Estimates for ideal, clean interfaces

compound, method, remark, result
Nb (110) coating on Si-terminated V₃Si (111), ML-r2SCAN+rVV10, "this method has passed no lab check, and failed one on pairs that react", reversible work per unit area to separate the interface into two free surfaces 4.4 J m-2
fcc Au (100)/orthorhombic Bi₂SiO₅ (100), ML-r2SCAN+rVV10, this method failed a lab check: work of separation, work per unit area to separate the interface into two free surfaces 1 J m-2
P63/mcm Hf5Ge3(10-10) on Fm-3m Yb(110), ML-r2SCAN+rVV10, -, work per unit area to separate the interface into two free surfaces 2 J m-2
Im-3m W(100) on Pnma IrSi(010), ML-r2SCAN+rVV10, -, work per unit area to separate the interface into two free surfaces 4.6 J m-2
Pm-3m SrHg(110) on Pm-3m BaMoO3(111), ML-r2SCAN+rVV10, -, work per unit area to separate the interface into two free surfaces 1.6 J m-2
C15 ScNi₂ (111)/monoclinic XeF₃ (10-1), ML-r2SCAN+rVV10, this method failed a lab check: work of separation, work per unit area to separate the interface into two free surfaces 8.3 J m-2
cubic TiC (100)/orthorhombic Ir₂Si (001), ML-r2SCAN+rVV10, -, work per unit area to separate the interface into two free surfaces 2.9 J m-2
Fm-3m Cu(111) on Pm-3m ZrIr3(110), ML-r2SCAN+rVV10, -, work per unit area to separate the interface into two free surfaces 3.9 J m-2
cubic MgTe₂ (100)/monoclinic BiVO₄ (010), ML-r2SCAN+rVV10, -, work per unit area to separate the interface into two free surfaces 0.9 J m-2
cubic GeTe (100)/cubic CuCl (100), ML-r2SCAN+rVV10, -, work per unit area to separate the interface into two free surfaces 0.5 J m-2